{"compound": "ZrNiPtZn", "space_group": "F-43m", "method": "ML-DFT-r2SCAN", "R at λ = 650 nm [%]": 44.7}
{"compound": "Ta2Nb2Pt", "space_group": "Fmmm", "method": "ML-DFT-r2SCAN", "R at λ = 650 nm [%]": 64.3}
{"compound": "Ca₃Ti₄In₉Rh₈", "space_group": "R3̄m, No. 166", "method": "ML-DFT-r2SCAN", "R at λ = 650 nm [%]": 54.1}
{"compound": "Sr₃AgAu₃", "space_group": "C2/m, No. 12", "method": "ML-DFT-r2SCAN", "R at λ = 650 nm [%]": 55.5}
{"compound": "Ba6MgZn2Si2Ni8", "space_group": "P-6m2", "method": "ML-DFT-r2SCAN", "R at λ = 650 nm [%]": 51.3}
{"compound": "Y₂Co₄₅Pd", "space_group": "Pm3̄m, No. 221", "method": "ML-DFT-r2SCAN", "R at λ = 650 nm [%]": 62.9}
{"compound": "Pt₁₇Se₁₅", "space_group": "Pm3̄m, No. 221", "method": "ML-DFT-r2SCAN", "R at λ = 650 nm [%]": 49.5}
{"compound": "Co3Ni", "space_group": "P2/c", "method": "ML-DFT-r2SCAN", "R at λ = 650 nm [%]": 66.5}
{"compound": "Ru2YSn", "space_group": "Fm-3m", "method": "ML-DFT-r2SCAN", "R at λ = 650 nm [%]": 48.2}
{"compound": "AgPd₂S₆", "space_group": "C2/m, No. 12", "method": "ML-r2SCAN+rVV10", "R at λ = 650 nm [%]": 38.8}
{"compound": "Pd4Bi5", "space_group": "Immm", "method": "ML-DFT-r2SCAN", "R at λ = 650 nm [%]": 65.6}
{"compound": "ErPdO₃", "space_group": "Pnma, No. 62", "method": "ML-DFT-r2SCAN", "R at λ = 650 nm [%]": 32.6}
{"compound": "TiPdAu", "space_group": "I4/mmm, No. 139", "method": "ML-DFT-r2SCAN", "R at λ = 650 nm [%]": 49.1}
{"compound": "ScCu₅Mg₇", "space_group": "Imm2, No. 44", "method": "ML-DFT-r2SCAN", "R at λ = 650 nm [%]": 74.3}
{"compound": "Ti₃MnSc₂", "space_group": "P6̄, No. 174", "method": "ML-DFT-r2SCAN", "R at λ = 650 nm [%]": 53.8}
{"compound": "La₄PtPSe₂", "space_group": "P2/m, No. 10", "method": "ML-r2SCAN+rVV10", "R at λ = 650 nm [%]": 18.9}
{"compound": "La₂CaIr₄Ge₃", "space_group": "P4̄m2, No. 115", "method": "ML-DFT-r2SCAN", "R at λ = 650 nm [%]": 45.7}
{"compound": "La₂RhAl", "space_group": "P4/mmm, No. 123", "method": "ML-DFT-r2SCAN", "R at λ = 650 nm [%]": 57.0}
{"compound": "Cu₆In", "space_group": "R3̄, No. 148", "method": "ML-DFT-r2SCAN", "R at λ = 650 nm [%]": 84.9}
{"compound": "Ti5AgBi3", "space_group": "P63/mcm", "method": "ML-DFT-r2SCAN", "R at λ = 650 nm [%]": 49.7}
{"compound": "TaMoIrSn", "space_group": "F4̄3m, No. 216", "method": "ML-DFT-r2SCAN", "R at λ = 650 nm [%]": 53.7}
{"compound": "NAuGa₂", "space_group": "P4/mmm, No. 123", "method": "ML-DFT-r2SCAN", "R at λ = 650 nm [%]": 54.2}
{"compound": "TiAg₃Sn₂", "space_group": "Cmcm, No. 63", "method": "ML-DFT-r2SCAN", "R at λ = 650 nm [%]": 58.3}
{"compound": "Sr₄MgSi₃", "space_group": "I4/mcm, No. 140", "method": "ML-DFT-r2SCAN", "R at λ = 650 nm [%]": 41.6}
{"compound": "FAgRb₂Sn", "space_group": "I4mm, No. 107", "method": "ML-DFT-r2SCAN", "R at λ = 650 nm [%]": 33.6}
{"compound": "AcPd₂SnAs", "space_group": "P4/nmm, No. 129", "method": "ML-DFT-r2SCAN", "R at λ = 650 nm [%]": 48.9}
{"compound": "SrMg₂Pt₂Si", "space_group": "P4̄m2, No. 115", "method": "ML-DFT-r2SCAN", "R at λ = 650 nm [%]": 63.3}
{"compound": "Ga2AgZn8", "space_group": "Immm", "method": "ML-DFT-r2SCAN", "R at λ = 650 nm [%]": 79.0}
{"compound": "Mg₃Al₄Co₂IrRh", "space_group": "Cmmm, No. 65", "method": "ML-DFT-r2SCAN", "R at λ = 650 nm [%]": 57.5}
{"compound": "NbTc₄P₂", "space_group": "P4₂/mnm, No. 136", "method": "ML-DFT-r2SCAN", "R at λ = 650 nm [%]": 59.8}
{"compound": "Al₃Ag", "space_group": "Cmcm, No. 63", "method": "ML-DFT-r2SCAN", "R at λ = 650 nm [%]": 80.6}
{"compound": "SrAu₂Bi₂", "space_group": "P4/nmm, No. 129", "method": "ML-DFT-r2SCAN", "R at λ = 650 nm [%]": 53.2}